Approximate values: calculated results with some random noise added.

Within approximate hybrid DFT (HSE06), the binding energy of the complex ((Ca_{Al}–Ti_{Al})′′ from Ca_{Al}′ + Ti_{Al}′, energy released on pairing) for a calcium–titanium defect pair (Ca_{Al}–Ti_{Al}) in sapphire (Al₂O₃) comes to about -0.80 eV.
Here the binding energy of the complex ((Ti_{Al}–Y_{Al})• from Ti_{Al}• + Y_{Al}×, energy released on pairing) for a titanium–yttrium defect pair (Ti_{Al}–Y_{Al}) in α-Al₂O₃ (R-3c) is given by approximate hybrid DFT (HSE06) as 0.30 eV.
The approximate hybrid DFT (HSE06) data give the binding energy of the complex ((Ga_{Si}–Oᵢ)× from Ga_{Si}′ + Oᵢ•, energy released on pairing) for a gallium–oxygen defect pair (Ga_{Si}–Oᵢ) in 4H-SiC as 1.0 eV.
Property: binding energy of the complex ((Si_{In}–V_{In})′′ from Si_{In}• + V_{In}′′′, energy released on pairing); system: a silicon–vacancy defect pair (Si_{In}–V_{In}) in zincblende InP (F-43m) (remark: Si_In–v_In can rearrange into a lower defect; v_In can rearrange into a lower defect); approximate hybrid DFT (HSE06) value: about 1.02 eV.
The approximate hybrid DFT (HSE06) value of the binding energy of the complex (p-type limit, EF = Ev, energy released on pairing) for a fluorine–gallium defect pair (F_{O}–Ga_{Mg}) in B1 MgO is about -0.79 eV.
As for a gallium–zinc defect pair (Ga_{Al}–Zn_{Al}) in α-Al₂O₃, the binding energy of the complex ((Ga_{Al}–Zn_{Al})× from Ga_{Al}× + Zn_{Al}×, energy released on pairing) with approximate DFT (r2SCAN) comes out at about -0.2 eV.
Note on a vacancy of O next to a vacancy of Sc in cubic Sc2O3 (Ia-3) (remark: the host may rearrange around v_O–v_Sc(+2); the host may rearrange around v_Sc(+2); a lower state of v_Sc(+2) may be missing): binding energy of the complex (Fermi level at the host's own trapped hole's level, energy released on pairing) with approximate hybrid DFT (HSE06) is 0.04 eV.
With exchange and correlation described by approximate DFT (r2SCAN), the binding energy of the complex ((C_{N}–V_{N})• from C_{N}× + V_{N}•, energy released on pairing) for a carbon–vacancy defect pair (C_{N}–V_{N}) in wurtzite AlN (P6₃mc) is about 0.77 eV.
We consider an arsenic–beryllium defect pair (As_{Ga}–Be_{Ga}) in zincblende GaAs (F-43m), for which the approximate hybrid DFT (HSE06) binding energy of the complex ((As_{Ga}–Be_{Ga})× from As_{Ga}• + Be_{Ga}′, energy released on pairing) is about 0.09 eV.
The approximate hybrid DFT (HSE06) functional places the binding energy of the complex (EF = Ev + Eg/2, energy released on pairing) for an yttrium–vacancy defect pair (Y_{Zr}–V_{O}) in monoclinic ZrO₂ at 0.70 eV.
Approximate hybrid DFT (HSE06) binding energy of the complex (n-type limit, EF = Ec, energy released on pairing) for an arsenic–carbon defect pair (As_{C}–Cᵢ) in diamond (C): 5.32 eV.
We consider a nitrogen–silicon defect pair (N_{O}–Si_{Ga}) in monoclinic Ga₂O₃, for which the approximate PBE0 binding energy of the complex ((N_{O}–Si_{Ga})•• from N_{O}• + Si_{Ga}•, energy released on pairing) is -0.83 eV.
For a carbon–chlorine defect pair (C_{Si}–Clᵢ) in c-Si, the binding energy of the complex (p-type limit, EF = Ev, energy released on pairing) at the approximate hybrid DFT (HSE06) level of theory is about 0.54 eV.
If approximate hybrid DFT (HSE06) is used for a hafnium–oxygen defect pair (Hf_{Zr}–Oᵢ) in baddeleyite (ZrO₂), the resulting binding energy of the complex (Fermi level at the host's own trapped hole's level, energy released on pairing) is 0.15 eV.
With exchange and correlation described by approximate hybrid DFT (HSE06), the binding energy of the complex ((V_{O}–V_{Sc})′ from V_{O}•• + V_{Sc}′′′, energy released on pairing) for an oxygen–scandium divacancy (V_{O}–V_{Sc}) in cubic Sc₂O₃ is 2.7 eV.
The approximate hybrid DFT (HSE06) result for the binding energy of the complex (p-type limit, EF = Ev, energy released on pairing) of a calcium–hydrogen defect pair (Ca_{Ga}–Hᵢ) in wurtzite GaN (P6₃mc) is 1.1 eV.
We consider an iron–tin defect pair (Fe_{Ga}–Sn_{Ga}) in monoclinic Ga₂O₃, for which the approximate PBE0 binding energy of the complex ((Fe_{Ga}–Sn_{Ga})• from Fe_{Ga}× + Sn_{Ga}•, energy released on pairing) is 0.2 eV.
Based on approximate hybrid DFT (HSE06), the binding energy of the complex (EF = Ev + Eg/2, energy released on pairing) for a germanium–titanium defect pair (Ge_{Al}–Ti_{Al}) in 2H-AlN is estimated at about -0.43 eV.
